Properties predicted by machine learning for materials that may not exist:

Calculations on orthorhombic Zr2TiC3(103) (Immm) with ML-r2SCAN yield an electron work function of 4.2 eV.

With ML-r2SCAN, we obtain for monoclinic TiSiSe3(201) (C2/m) an electron work function of 5.1 eV.

With ML-r2SCAN with hybrid band edges, we obtain for amorphous Hf0.9Lu0.1O1.95/4H-SiC (remark: a learned potential made the glass; this method failed a lab check) a ΔE_c (insulator relative to the semiconductor) of 0.8 eV.

Calculations on the P-3m1 Sb2Te (0001)/Pm-3m CoAl (100) interface with ML-r2SCAN+rVV10 (remark: this method failed a lab check) yield a work of separation of 3.2 J/m^2.

Calculations on triclinic K2Cd4Sb3Te2ICl8(001) (P-1) with ML-r2SCAN yield an ionization energy of 5.6 eV.

Calculations on Cr (110)/Sc2Si2O7 (110) (thortveitite type) with ML-r2SCAN+rVV10 with HSE06 band edges yield an n-type Schottky barrier height of 1.6 eV.

Calculations on trigonal Sr2Mg12Ge7 (P-3) with ML-r2SCAN yield a m_h of 0.3 mₑ.

With ML-r2SCAN, we obtain for Mg4CdTl3 (P4/mmm) a heat of formation of -0.1 eV/atom.

With ML-r2SCAN, we obtain for the (010) surface of MnFeCuB2Mo (Cmcm) an electron work function of 4.4 eV.

With ML-r2SCAN+rVV10, we obtain for amorphous Hf70Ge13Nb9Si8 oxide (remark: a learned potential made the glass) a formation energy of -3.3 eV/atom.

With ML-r2SCAN+rVV10 on a learned potential's paths, we obtain for zinc diffusion via vacancies in monoclinic Ca21LaZn8AgP9 (C2/c) (ion charge: 3, path: the easiest) a migration energy of 1.3 eV.

With ML-r2SCAN, we obtain for a dilute Fe impurity in hexagonal Ti (P63/mmc) an impurity solution energy relative to its pure element of 0.6 eV.